Output of a DFT surrogate for materials that may not exist (not simulated directly).

When a neutral Ir monovacancy (VIr) in ScRhIrSi2 in No. 119 (under iridium-rich conditions) is calculated with ML-r2SCAN meta-GGA, the formation energy E_f is 2.4 eV.
When CaCeTlCl6 in No. 163 is calculated with ML-r2SCAN+U, the estimated energy gap is 2.2 eV.
We ran ML-r2SCAN meta-GGA on a (10-11)-oriented surface of BaLaZn2Sn2 in No. 164 and found that its work function is 3.0 eV.
When O replacing N (ON) in HfGe2N4 in No. 12 (optimal growth conditions for forming the defect) is calculated with ML-r2SCAN with HSE06 band edges (remark: further charges may be stable), the E_form (EF at midgap) is 0.3 eV.
When the (Fe_La + La_Fe) defect complex in FeLaPt2 in No. 123 (charge: 0) is calculated with ML-r2SCAN meta-GGA, the defect formation energy E_form of a closely spaced antisite pair is 2.7 eV.
We ran ML-r2SCAN meta-GGA on a neutral Ga monovacancy (VGa) in AlGaO3 in No. 15 (under gallium-rich conditions) and found that its formation energy E_f is 9.5 eV.
When Sr2TiO4 (001) deposited on Si (110), lattice match 3 is calculated with ML-r2SCAN+rVV10 with HSE06 band edges, the VBO (Sr2TiO4 relative to Si) is -3.0 eV.
We ran ML-r2SCAN meta-GGA on LiScRhBi in No. 216 (remark: without LO-TO splitting) and found that its highest Γ-point phonon frequency is 312 cm⁻¹.